Rough figures, taken from calculations and perturbed at random

[approximate DFT-HSE06] β-Si3N4, substitutional Al impurity at the Si site (Al(Si)): (0/-) acceptor level below the conduction band = 5.25 eV
[approximate DFT-HSE06] monoclinic HfO2, substitutional C impurity at the O site paired with a substitutional S impurity at the O site (C(O)–S(O)) (remark: a level of C_O–S_O may be missing): (0/2-) transition level below the conduction band = 1.88 eV